Compound & Symmetry & Theory & Result \\
\hline
tetragonal praseodymium nickel gallium germanide Pr$_{2}$Ni$_{4}$GaGe$_{3}$ & No. 115 & ML-r²SCAN & reflectance (650 nm) 50.9 % \\
monoclinic Bi$_{2}$Ge$_{2}$O$_{7}$ & No. 12 & ML-r²SCAN+rVV10 & Young's modulus 90 GPa \\